Surrogate-model predictions

surrogate r²SCAN+rVV10 run on TiN(001) in contact with CaO(110) (remark: this method failed a lab check: a work of adhesion's change between two substrates) finished: reversible work per unit area to separate the interface into two free surfaces = 1.25 J m-2
surrogate r²SCAN+rVV10 run on P63/mmc V2AlC(10-10) grown on P63/mmc Hf2S(0001) finished: work per unit area to separate the interface into two free surfaces = 2.91 J m-2
surrogate r²SCAN+rVV10 run on Im-3m Ta(100) grown on P4/mmm NbIr(101) finished: work per unit area to separate the interface into two free surfaces = 4.52 J m-2
surrogate r²SCAN+rVV10 run on Im-3m K(110) grown on Fm-3m ZrB12(110) finished: work per unit area to separate the interface into two free surfaces = 1.48 J m-2
surrogate r²SCAN+rVV10 run on Pm-3m ZrRu(110) grown on Pm-3m TaIr3(111) finished: work per unit area to separate the interface into two free surfaces = 5.1 J m-2
surrogate r²SCAN+rVV10 run on Fm-3m LaTe(100) grown on Pnma Mg2SiO4(100) (remark: this method failed a lab check: work of separation) finished: work per unit area to separate the interface into two free surfaces = 0.87 J m-2
surrogate r²SCAN+rVV10 run on P-3m1 PdTe2(0001) grown on Fddd TiSi2(001) finished: work per unit area to separate the interface into two free surfaces = 1.56 J m-2
surrogate r²SCAN+rVV10 run on P63/mmc Ti(10-10) grown on Pnma BaI2(001) (remark: this method failed a lab check: work of separation) finished: work per unit area to separate the interface into two free surfaces = 0.93 J m-2
surrogate r²SCAN+rVV10 run on I4/mmm TaNi2(112) on P213 CoSi(110) finished: work per unit area to separate the interface into two free surfaces = 4.46 J m-2
surrogate r²SCAN+rVV10 run on P-6m2 TaN(10-11) grown on Fd-3m HfMo2(100) finished: work per unit area to separate the interface into two free surfaces = 4.52 J m-2
surrogate r²SCAN+rVV10 run on P63/mmc Hf(10-10) grown on R-3m CsICl2(12-32) (remark: this method failed a lab check: work of separation) finished: work per unit area to separate the interface into two free surfaces = 2.53 J m-2
surrogate r²SCAN+rVV10 run on P42/mnm MgF2(100) grown on Pnnm PtO2(100) finished: work per unit area to separate the interface into two free surfaces = 2.45 J m-2
surrogate r²SCAN+rVV10 run on R-3m LiPb(11-20) grown on P-3m1 SiTe2(0001) finished: work per unit area to separate the interface into two free surfaces = 0.76 J m-2
surrogate r²SCAN+rVV10 run on Pnma Ru4Si3(001) grown on Fm-3m TiN(100) finished: work per unit area to separate the interface into two free surfaces = 2.2 J m-2
surrogate r²SCAN+rVV10 run on P63/mmc Os(10-10) grown on P63/mcm Hf5Al3N(10-10) finished: work per unit area to separate the interface into two free surfaces = 5.13 J m-2
surrogate r²SCAN+rVV10 run on Fd-3m YRh2(111) grown on P-3m1 La2O2S(0001) (remark: this method failed a lab check: work of separation) finished: work per unit area to separate the interface into two free surfaces = 1.58 J m-2